Output of a DFT surrogate for real and hypothetical materials (not first-principles results).

According to ML-r2SCAN+U, MgBa₂O₃ in Immm has a vibrational free energy (298 K) of 4 meV/atom.

According to ML-r2SCAN meta-GGA, Rh₂HgO₄ in Fd3̄m has a vibrational free energy (298 K) of 38 meV/atom.

At the ML-r2SCAN+rVV10 level, Ba₄Sb₂Te in I4̄2d shows a vibrational free energy (298 K) of -77 meV/atom.

At the ML-r2SCAN meta-GGA level, BaNb2O3(PO4)2 in R-3c shows a vibrational free energy (298 K) of 55 meV/atom.

According to ML-r2SCAN+U, Sr3InRhO6 in R-3c has a vibrational free energy (298 K) of 22 meV/atom.

According to ML-r2SCAN meta-GGA, Ag₄V in I4/m has a vibrational free energy (298 K) of -44 meV/atom.

According to ML-r2SCAN+U+rVV10, Co₃TeO₈ in R3̄m has a vibrational free energy (298 K) of 65 meV/atom.

At the ML-r2SCAN meta-GGA level, Al₄NiCoGe₂ in R3̄m shows a vibrational free energy (298 K) of 5 meV/atom.

According to ML-r2SCAN meta-GGA, InRbSi₂O₆ in C2/c has a vibrational free energy (298 K) of 57 meV/atom.

According to ML-r2SCAN meta-GGA, Ni₂FeZr₆ in P6̄2m has a vibrational free energy (298 K) of -35 meV/atom.

At the ML-r2SCAN+U level, Fe₄Mn₃TmO₁₂ in R3̄ shows a vibrational free energy (298 K) of 43 meV/atom.

At the ML-r2SCAN meta-GGA level, WCaSr₂O₆ in C2/m shows a vibrational free energy (298 K) of 23 meV/atom.

At the ML-r2SCAN meta-GGA level, Ir₂Ti in P6₂22 shows a vibrational free energy (298 K) of -20 meV/atom.

At the ML-r2SCAN meta-GGA level, LaScO3 in P63/mmc shows a vibrational free energy (298 K) of 27 meV/atom.

According to ML-r2SCAN+rVV10, Pb₆Cd₂Tl₄Br₅Cl₁₅ in I4/mcm has a vibrational free energy (298 K) of -73 meV/atom.

According to ML-r2SCAN+rVV10, Al₂CaTe₄ in I4̄2m has a vibrational free energy (298 K) of -41 meV/atom.

According to ML-r2SCAN meta-GGA, Mo₆AgMg₃Hf₆C₄ in P1̄ has a vibrational free energy (298 K) of 5 meV/atom.

According to ML-r2SCAN meta-GGA, Fe₃Al₃Sc₄Gd₉S₂₇ in P1 has a vibrational free energy (298 K) of -7 meV/atom.

According to ML-r2SCAN meta-GGA, PdGeSe in Pca2₁ has a vibrational free energy (298 K) of -18 meV/atom.

According to ML-r2SCAN meta-GGA, Hg₂Ag₂SrO₄ in P4/nbm has a vibrational free energy (298 K) of -17 meV/atom.

At the ML-r2SCAN meta-GGA level, Sr7Ti(GaO3)6 in R-3 shows a vibrational free energy (298 K) of 24 meV/atom.

According to ML-r2SCAN meta-GGA, MnBiO₂Cl in Pnma has a vibrational free energy (298 K) of -1 meV/atom.

At the ML-r2SCAN+rVV10 level, PdSe₂O₅ in C2/c shows a vibrational free energy (298 K) of 36 meV/atom.

According to ML-r2SCAN meta-GGA, Sc₃Ga₂O₈ in C2/m has a vibrational free energy (298 K) of 43 meV/atom.